Estimated by a model fitted to DFT

[estimated r2SCAN+rVV10] thorium silicate (100) with a NdMg2(111) overlayer (remark: this method failed a lab check: work of separation): work of separation = 1.38 J/m2
[estimated r2SCAN+rVV10] nickel germanide (101) with a magnesium diboride (10-10) overlayer: work of separation = 3.32 J/m2
[estimated r2SCAN+rVV10] RbLaO2(10-14) with a TiW(111) [bcc (111)] overlayer (remark: this method failed a lab check: work of separation): work of separation = 1.53 J/m2
[estimated r2SCAN+rVV10] rubidium sulfide (111) with a Te4O9(0001) overlayer: work of separation = 0.61 J/m2
[estimated r2SCAN+rVV10] Pa-3 PdSb2(111) on P63/mmc Mo2GaC(0001): work of separation = 3.22 J/m2
[estimated r2SCAN+rVV10] Cmce CoGe2(110) on F-43m InAs(110) (remark: this method failed a lab check: work of separation): work of separation = 1.48 J/m2
[estimated r2SCAN+rVV10] titanium disilicide (001) (Cmcm) with a nickel carbide (01-12) overlayer: work of separation = 4.04 J/m2
[estimated r2SCAN+rVV10] neodymium orthoborate (101) with a distrontium germanide (100) overlayer: work of separation = 1.21 J/m2
[estimated r2SCAN+rVV10] LaOS(110) with a Cu3AsS4(010) overlayer: work of separation = 0.81 J/m2
[estimated r2SCAN+rVV10] TaIr3(111) with a cobalt disilicide (110) overlayer: work of separation = 4.64 J/m2
[estimated r2SCAN+rVV10] TiRu(111) with a hexagonal carbon(0001) overlayer: work of separation = 1.45 J/m2
[estimated r2SCAN+rVV10] P-3m1 Co2AlSi2(11-20) on Fm-3m SrF2(110) (remark: this method failed a lab check: work of separation): work of separation = 0.56 J/m2
[estimated r2SCAN+rVV10] I4/mmm Ba2SnO4(001) on F-43m NbRuSb(110): work of separation = 1.57 J/m2
[estimated r2SCAN+rVV10] copper aluminum ditelluride (110) with a SrBi2O4(100) overlayer: work of separation = 0.88 J/m2
[estimated r2SCAN+rVV10] palladium silicide (10-10) with a LuIr2(110) overlayer: work of separation = 3.85 J/m2
[estimated r2SCAN+rVV10] P4/mbm Nb3Si2(100) on R3m NiS(11-20): work of separation = 3.08 J/m2